Estimates, from a fitted model

# ML-estimated volume per atom [Å^3]; ML-estimated coefficient of thermal conductivity [W/(m K)]
KSF 21.4 1.43
Ba2SiOF6 15.55 1.53
EuAu2 23.2 24.5
LiIn2Pd 17.08 66
EuSbGe3 24.2 5.5
Sc0.99B0.01 24.9 15.7
Pr8Cr7S22 19.34 1.72
Gd0.9Sm0.1MnO3 11.78 2.40